These notes report only estimates from a machine-learned model of what the named methods would give, not calculations or measurements. Some random noise has been added.

The ML-predicted HSE06 functional places the pair stabilization energy (energy saved by combining two neutral defects into a neutral complex) for N at a site normally held by Ge and Ru occupying one Ge site in adjacent positions in the SiGe lattice at about 1.39 eV.
In the ML-predicted HSE06 description of Zr on the Si sublattice as a nearest neighbour of the C vacancy in 3C-SiC, the binding energy (separated minus paired, all defects neutral) is 2.0 eV.
ML-predicted HSE06 puts the binding energy (cost of moving the two defects far apart, all species neutral) for the 1NN complex of an extra Ta atom between lattice sites with the Fe interstitial in 4H-SiC at 2.46 eV.
Q: What is the ML-predicted HSE06 pair stabilization energy (energy saved by combining two neutral defects into a neutral complex) for the B_i defect and the V_O defect side by side in CeO2? A: about -0.41 eV.
The entry for N-ended Ta2N(-12-11) (ε-Fe2N structure) coated with In(101), with S at a dose of 7.8e14 cm^-2 at the boundary (remark: not checked against measurements) records the ML-predicted r2SCAN film-substrate work of separation (including relaxation, with the impurity remaining on the surface where it is more stable) as 0.1 J/m².
